Rough figures, taken from calculations and perturbed at random

Ca on Y's site next to Zr on Y's site in cubic Y2O3 (space group Ia-3) was studied in approximate hybrid DFT (HSE06) (remark: the host may rearrange around Ca_Y(+1)), where its binding energy (positive if they attract) (Fermi level at the host's own trapped hole's level) equals -0.14 eV.
Within approximate hybrid DFT (HSE06), a pair made of an Al substitutional on Hf and an O monovacancy in polar orthorhombic HfO$_2$ (space group Pca2$_1$) is found to have a binding energy (positive if they attract) (Al_Hf(0) + v_O(+2) → Al_Hf–v_O(+2)) of 0.77 eV.